# Predictions of a model fitted to DFT for known or invented materials (not first-principles results)

Tl4Ta2O7 (P-3m1, No. 164) was studied in ML-HSE06, on the structure from r2SCAN, where its electronic contribution to the relative permittivity at the HSE06 level equals 4.25. Sr3Nb6In2I2O18 (C2/m, No. 12) was studied in ML-r2SCAN+rVV10, where its rigidity modulus equals 30.6 GPa. Within ML-r2SCAN, the Nb3V5Fe10Ru4(1-10) surface (P1, No. 1) is found to have an E_surf of 2.68 J/m2. Co on Mg's site in SrMgF4 (Cmc21) was studied in ML-HSE06 (remark: further charges may be stable), where its acceptor level (0/1-) above Ev equals 7.34 eV. Within ML-r2SCAN, SrAgScSe2S (P2_1/c, No. 14) is found to have a rigidity modulus of 29.3 GPa. Within ML-r2SCAN, an amorphous SiO2/HfO2 gate stack with 75% Li–25% U oxide dipole layer (remark: a learned potential made the glass; this method failed a lab check; the HfO2 is largely crystalline) is found to have a threshold voltage shift of -0.778 V. Within ML-r2SCAN+rVV10, cubic ZrO2 (110)/trigonal ZrS2 (0001) (remark: this method failed a lab check) is found to have a work of separation per unit area of 0.52 J/m2. Within ML-r2SCAN, Ba9La12Mg8Zn (P-6m2) is found to have a Drude plasma frequency of 1.36 eV.